Estimated by a model fitted to DFT

P63/mmc Nb2GaC(0001) on Pnma CaSnO3(001) by surrogate r2SCAN+rVV10 (remark: this method failed a lab check: work of separation) -> work of separation 3.91 J/m²
F-43m NiMnSb(100) on Pm-3m ScAl3(111) by surrogate r2SCAN+rVV10 -> work of separation 2.92 J/m²
trigonal HfTe2(0001) deposited on hexagonal ScAl3C3(0001) by surrogate r2SCAN+rVV10 (remark: this method failed a lab check: work of separation) -> work of separation 1.26 J/m²
Pnma Ni2Si(001) on C2/m TaTe2(20-1) by surrogate r2SCAN+rVV10 -> work of separation 1.21 J/m²
cubic CoSi2(110) deposited on hexagonal YB2(10-11) by surrogate r2SCAN+rVV10 -> work of separation 2.96 J/m²
tetragonal NbPd3(001) deposited on CsCl-type TmTl(110) by surrogate r2SCAN+rVV10 -> work of separation 3.25 J/m²
orthorhombic Y4C5(110) deposited on trigonal SrMg2As2(0001) by surrogate r2SCAN+rVV10 (remark: this method failed a lab check: work of separation) -> work of separation 1.11 J/m²
CrB-type NiB(110) deposited on tetragonal Ni2B(101) by surrogate r2SCAN+rVV10 -> work of separation 4.23 J/m²
rock-salt NdS(100) deposited on cubic Co2MnGa(110) by surrogate r2SCAN+rVV10 -> work of separation 1.88 J/m²
LaOCl(001) (matlockite type) with an Ag(001) overlayer by surrogate r2SCAN+rVV10 (remark: this method failed a lab check: a work of adhesion's change between two substrates) -> work of separation 0.46 J/m²
cubic Sc3InN(110) deposited on orthorhombic AlTaO4(010) by surrogate r2SCAN+rVV10 (remark: this method failed a lab check: work of separation) -> work of separation 1.99 J/m²
fcc Au(100) deposited on C15 PrMg2(100) by surrogate r2SCAN+rVV10 -> work of separation 2.97 J/m²
SiC(11−20) (4H structure) with a Mg(0001) overlayer by surrogate r2SCAN+rVV10 (remark: this method failed its lab check) -> work of separation 2.21 J/m²
hexagonal Tc(0001) deposited on rock-salt PaN(111) by surrogate r2SCAN+rVV10 -> work of separation 4.74 J/m²
TaN(10-10) (P-6m2) deposited on tetragonal MoO2(100) by surrogate r2SCAN+rVV10 -> work of separation 0.94 J/m²
hexagonal ZrB2(11-20) deposited on cubic Ge(111) by surrogate r2SCAN+rVV10 (remark: this method failed a lab check: work of separation) -> work of separation 2.71 J/m²
orthorhombic PbZrO3(001) deposited on cubic SnF3(100) by surrogate r2SCAN+rVV10 -> work of separation 0.99 J/m²
hexagonal YB2(11-20) deposited on cubic Ge(100) by surrogate r2SCAN+rVV10 (remark: this method failed a lab check: work of separation) -> work of separation 2.31 J/m²
Fd-3m Co3O4(100) on P-4m2 AlInAs2(001) [zincblende (100)] by surrogate r2SCAN+rVV10 -> work of separation 2.05 J/m²
hexagonal WB2(0001) deposited on tetragonal ZrO2(001) by surrogate r2SCAN+rVV10 (remark: this method failed a lab check: work of separation) -> work of separation 2.45 J/m²
tetragonal MnPd(110) deposited on fcc Pt(111) by surrogate r2SCAN+rVV10 -> work of separation 4.11 J/m²
hcp Lu(0001) deposited on half-Heusler ZrCoBi(110) by surrogate r2SCAN+rVV10 (remark: this method failed a lab check: work of separation) -> work of separation 2.84 J/m²
body-centered tetragonal In(101) deposited on fcc Ni(100) by surrogate r2SCAN+rVV10 -> work of separation 3.08 J/m²
fcc Pt(111) deposited on orthorhombic Y4C5(110) by surrogate r2SCAN+rVV10 -> work of separation 3.57 J/m²
Pm-3m TiTc(100) on F-43m BP(110) by surrogate r2SCAN+rVV10 (remark: this method failed a lab check: work of separation) -> work of separation 4.26 J/m²
Li(110) on SrO(110) (rock salt structure) by surrogate r2SCAN+rVV10 (remark: this method failed a lab check: a work of adhesion's change between two substrates) -> work of separation 1.45 J/m²
marcasite-type NiSb2(101) deposited on cubic Fe(100) by surrogate r2SCAN+rVV10 -> work of separation 2.74 J/m²
cubic VN(100) deposited on tetragonal Ga2Te5(121) by surrogate r2SCAN+rVV10 (remark: this method failed a lab check: work of separation) -> work of separation 0.79 J/m²
fcc Pd(100) deposited on cubic HfW2(111) by surrogate r2SCAN+rVV10 -> work of separation 5.72 J/m²
tetragonal Hf2Si(211) deposited on L21 Co2FeAl(111) by surrogate r2SCAN+rVV10 -> work of separation 4.54 J/m²
pyrite-type PdSb2(111) deposited on trigonal MgO2H2(0001) by surrogate r2SCAN+rVV10 (remark: this method failed a lab check: work of separation) -> work of separation 0.38 J/m²
orthorhombic FeSe2(101) deposited on orthorhombic Rh2S3(100) by surrogate r2SCAN+rVV10 -> work of separation 2.04 J/m²